Surrogate-model predictions

ML-predicted HSE06 predicts that Ti<sub>Al</sub>-Cr<sub>i</sub> in wurtzite aluminum nitride has a pair binding energy (> 0 is attractive) for Ti<sub>Al</sub><sup>+</sup> + Cr<sub>i</sub><sup>+</sup> -> (Ti<sub>Al</sub>-Cr<sub>i</sub>)<sup>2+</sup> of -0.25 eV.

ML-predicted HSE06 predicts that B on C's site next to interstitial F in 4H-SiC (P63mc) has a pair binding energy (> 0 is attractive) for E<sub>F</sub> at the VBM of 2.4 eV.

estimated HSE06 predicts that Ti<sub>Hf</sub>-W<sub>Hf</sub> in polar orthorhombic hafnium oxide (Pca2<sub>1</sub>) (remark: shallow levels aren't counted) has a charge-state transition level (6−/8−) referenced to the VBM of 6.03 eV.

estimated HSE06 predicts that Nb<sub>Ga</sub>-Zn<sub>Ga</sub> in zinc-blende gallium phosphide (F-43m) (remark: shallow levels aren't counted) has a charge-state transition level (+/0) referenced to the VBM of 0.89 eV.

estimated r2SCAN predicts that Mo<sub>i</sub> diffusion in rutile tin dioxide (P4<sub>2</sub>/mnm) (charge state +1) has a migration barrier of 0.96 eV.

ML-predicted HSE06 gives N on Te's site next to W on Cd's site in zinc-blende CdTe (F-43m) a pair binding energy (> 0 is attractive) for neutral defects of 1.6 eV.

surrogate HSE06 gives C<sub>O</sub>-Cl<sub>i</sub> in periclase (magnesium oxide) (remark: shallow levels aren't counted) a charge-state transition level (−/2−) referenced to the VBM of 5.31 eV.

surrogate HSE06 gives Sc<sub>Y</sub>-V<sub>O</sub> in cubic yttrium oxide a pair binding energy (> 0 is attractive) for neutral defects of 0.15 eV.

ML-predicted r2SCAN gives vacancy-assisted diffusion of substitutional Y on B sites in zinc-blende boron arsenide (F-43m) (charge state +3) a migration barrier of 3.96 eV.

ML-r2SCAN gives vacancy-assisted diffusion of substitutional Lu on Ga sites in zinc-blende gallium antimonide (F-43m) (charge state +3) a migration barrier of 1.91 eV.

surrogate HSE06 gives F<sub>i</sub>-K<sub>i</sub> in alpha-quartz silica a pair binding energy (> 0 is attractive) for F<sub>i</sub><sup>-</sup> + K<sub>i</sub><sup>-</sup> -> (F<sub>i</sub>-K<sub>i</sub>)<sup>2-</sup> of -0.13 eV.

estimated HSE06 predicts that Be<sub>W</sub>-Br<sub>S</sub> in 2H-tungsten disulfide (P6<sub>3</sub>/mmc) has a pair binding energy (> 0 is attractive) for Be<sub>W</sub><sup>-</sup> + Br<sub>S</sub><sup>+</sup> -> (Be<sub>W</sub>-Br<sub>S</sub>)<sup>0</sup> of 1.08 eV.

estimated HSE06 predicts that F<sub>O</sub>-K<sub>In</sub> in bixbyite indium oxide has a pair binding energy (> 0 is attractive) for F<sub>O</sub><sup>+</sup> + K<sub>In</sub><sup>0</sup> -> (F<sub>O</sub>-K<sub>In</sub>)<sup>+</sup> of 0.84 eV.

ML-HSE06 gives Cl<sub>O</sub>-Ge<sub>Zr</sub> in zirconium silicate (I4<sub>1</sub>/amd) a pair binding energy (> 0 is attractive) for Cl<sub>O</sub><sup>+</sup> + Ge<sub>Zr</sub><sup>0</sup> -> (Cl<sub>O</sub>-Ge<sub>Zr</sub>)<sup>+</sup> of 0.88 eV.

estimated HSE06 predicts that Ge<sub>In</sub>-V<sub>As</sub> in CuAu-I ordered GaInAs<sub>2</sub> (ordered alloy) (remark: shallow levels aren't counted) has a charge-state transition level (2+/0) referenced to the VBM of 0.49 eV.

surrogate HSE06 gives Y<sub>Si</sub>-Cu<sub>i</sub> in disilicon dinitride oxide (Cmc2<sub>1</sub>) a pair binding energy (> 0 is attractive) for neutral defects of 5.08 eV.

ML-estimated HSE06 predicts that Si<sub>Sr</sub>-Y<sub>Ti</sub> in tetragonal strontium titanate (I4/mcm) has a pair binding energy (> 0 is attractive) for Si<sub>Sr</sub><sup>0</sup> + Y<sub>Ti</sub><sup>-</sup> -> (Si<sub>Sr</sub>-Y<sub>Ti</sub>)<sup>-</sup> of 0.19 eV.

surrogate HSE06 predicts that Br on N's site next to C on Si's site in β-Si3N4 (P63/m) (remark: shallow levels aren't counted) has a charge-state transition level (2+/+) referenced to the VBM of 2.51 eV.

ML-estimated HSE06 gives In on Al's site next to In on La's site in rhombohedral LaAlO3 (R-3c) a pair binding energy (> 0 is attractive) for In<sub>Al</sub><sup>+</sup> + In<sub>La</sub><sup>0</sup> -> (In<sub>Al</sub>-In<sub>La</sub>)<sup>+</sup> of 0.3 eV.

ML-estimated HSE06 gives Ag on Si's site next to interstitial O in diamond cubic Si (Fd-3m) a pair binding energy (> 0 is attractive) for Ag<sub>Si</sub><sup>+</sup> + O<sub>i</sub><sup>0</sup> -> (Ag<sub>Si</sub>-O<sub>i</sub>)<sup>+</sup> of 0.64 eV.

ML-estimated r2SCAN gives Zr migration by the interstitial mechanism in SiGe (F-43m) (ordered zinc-blende, charge +2) a migration barrier of 1.91 eV.

ML-predicted HSE06 predicts that V<sub>N</sub>-F<sub>i</sub> in boron nitride (F-43m) (remark: shallow levels aren't counted) has a charge-state transition level (0/−) referenced to the VBM of 5.24 eV.

ML-predicted r2SCAN predicts that N<sub>i</sub> diffusion in bcc niobium (Im-3m) has a migration barrier of 1.41 eV.

ML-HSE06 predicts that Hf on Al's site next to Na on Al's site in α-Al2O3 (R-3c) has a pair binding energy (> 0 is attractive) for neutral defects of 6.51 eV.